1. rutile-structured TiO2(100) covered by Pb(111): ML-r2SCAN+rVV10 with HSE06 band edges electron barrier 0.31 eV
2. Zr5InS8 in Cm: ML-optB86b-vdW estimated band gap 0.00 eV
3. CuAuAs in F-43m: ML-r2SCAN bulk modulus 110 GPa
4. Co2ScSb in Fm-3m: ML-r2SCAN formation energy -0.42 eV per atom
5. CdCuAgGeSe2S2 in Pmn21: ML-r2SCAN+rVV10 estimated band gap 0.53 eV
6. Be2Al3Si2Sn4C3N13 in C2: ML-r2SCAN+rVV10 formation energy -0.74 eV per atom
7. two-layer ZnS: ML-r2SCAN+rVV10 (remark: this method failed a lab check) work of separation 0.356 J/m²
8. melt-quenched amorphous Nb0.35Al0.34Ti0.31O2.005: ML-r2SCAN with HSE06's shift (remark: a learned potential made the glass; this method failed a lab check) estimated Tauc gap 4.20 eV